Learned estimates of DFT results for materials that may not exist (not first-principles results):

ML-r²SCAN+rVV10 gives a SnBa2Te5(0 1 1) slab (Pnma, #62) a mean of the two principal surface stresses (tension positive) of 0.32 N/m.
ML-r²SCAN gives a Nb3Si(1 1 0) slab (Pm-3n, #223) a mean of the two principal surface stresses (tension positive) of 2.09 N/m.
ML-r²SCAN gives the (100) surface of RuTiO4 (I41/amd) a mean of the two principal surface stresses (tension positive) of 1.26 N/m.
ML-r²SCAN+rVV10 predicts that the (103) surface of BaTh3RuS3 (P4/mmm) has a mean of the two principal surface stresses (tension positive) of 0.84 N/m.
ML-r²SCAN predicts that the (001) surface of Sm2MgSiO6 (P21/c) has a mean of the two principal surface stresses (tension positive) of 2.09 N/m.
ML-r²SCAN+rVV10 gives a RbNbO7Se2(1 0 0) slab (Cmcm, #63) a mean of the two principal surface stresses (tension positive) of 0.16 N/m.
ML-r²SCAN predicts that a CeZrCa2N4(1 0 2) slab (P2/m, #10) has a mean of the two principal surface stresses (tension positive) of 1.81 N/m.
ML-r²SCAN predicts that a Pd2PtY(1 1 0) slab (Cmcm, #63) has a mean of the two principal surface stresses (tension positive) of 1.20 N/m.
ML-r²SCAN predicts that a Pt2V(1 0 1) slab (I4/mmm, #139) has a mean of the two principal surface stresses (tension positive) of 1.78 N/m.
ML-r²SCAN predicts that the (1 0 0) surface plane of germanium oxide (GeO2) (P4_2/mnm, #136) has a mean of the two principal surface stresses (tension positive) of 2.11 N/m.
ML-r²SCAN+rVV10 gives the (0001) surface of BiAsSe2 (R-3m) a mean of the two principal surface stresses (tension positive) of 0.30 N/m.
ML-r²SCAN gives an In2Hf(0001) slab (P6_222, #180) a mean of the two principal surface stresses (tension positive) of 2.00 N/m.